Wherever a method is named below, the value is a machine-learned estimate of what it would give, not a calculation or measurement. Some random noise has been added.

Method: ML-predicted r2SCAN meta-GGA; property: relaxed separation work; structure: an interface holding B impurities at 1.3e15 cm⁻² between Al (001) and MgB2 (10-11) (remark: not checked against measurements); value: 2.4 J m⁻².
Estimated interfacial work of separation (both surfaces relaxed, impurity retained by the one that binds it more strongly) for Pd (001) on InTaO4 (-111) with Cr at a dose of 2.1e14 cm^-2 between them (remark: this method failed a lab check: a work of adhesion's change between two substrates) (ML-predicted r²SCAN+rVV10): about 1.36 J m⁻².
Based on ML-predicted r2SCAN meta-GGA, the relaxed interfacial work of separation for W (110) on MgO (001) with N at a dose of 1.1e15 cm^-2 trapped beneath the film (remark: not checked against measurements) is estimated at 0.2 J m⁻².
In ML-predicted r²SCAN+rVV10, the interfacial work of separation associated with Cu (111)/ZrO2-terminated BaZrO3 (001) with H at 2/3 monolayer coverage between film and substrate (remark: this method failed a lab check: a work of adhesion's change between two substrates) is 0.8 J m⁻².
For the interface between Cr (110) and CaF2 (111) containing N at 3/4 monolayer coverage (remark: this method failed a lab check: a work of adhesion's change between two substrates), the ML-predicted r²SCAN+rVV10 work of separation is about 0.4 J m⁻².
Density functional theory with ML-predicted r²SCAN+rVV10 puts the relaxed separation energy per unit area for the Pd (111)/ZnO (11-20) interface with 13.8 atoms of Cl per square nanometre (remark: this method failed a lab check: a work of adhesion's change between two substrates) at 0.8 J m⁻².
If you need the relaxed separation work (lower of the values for leaving the impurity on the film or on the substrate) for the Ru (0001)/B-terminated NbB2 (0001) junction incorporating Cl at 0.56 monolayer coverage (remark: this method has passed no lab check, and failed one on pairs that react), ML-predicted r²SCAN+rVV10 gives 0.5 J m⁻².
ML-predicted r2SCAN meta-GGA | the Mo (110)/LiF (001) interface after the addition of 0.56 ML of S (remark: not checked against measurements) | relaxed work of separation (cost per unit area of detaching the film, with the impurity on the more favourable face) | about 0.1 J m⁻²
Property: work of separation (relaxed, with the impurity staying on whichever surface gives the lower energy); system: the Nb (110)/MoO2 (010) interface with F at 1/2 monolayer coverage (remark: this method has passed no lab check, and failed one on pairs that react); ML-predicted r²SCAN+rVV10 value: 2.0 J m⁻².
